1. Pb$_2$Sb$_3$O$_9$ (P2$_1$), (10$\bar{1}$)-oriented surface, from the bulk band edges: ML-HSE06 hybrid DFT valence band maximum below the vacuum level 6.03 eV
2. stack of two CuTe$_2$Cl monolayers: ML-r2SCAN+rVV10 (remark: this method failed a lab check) interfacial work of separation 0.329 J m-2
3. Ba$_3$CaRh$_4$Ge$_4$H$_4$ (P4/mmm): ML-r2SCAN meta-GGA plasma frequency ω$_p$ 2.62 eV
4. NdSc$_3$Si$_9$Se$_{15}$S$_9$ (P$\bar{1}$): ML-r2SCAN meta-GGA shear modulus 9.7 GPa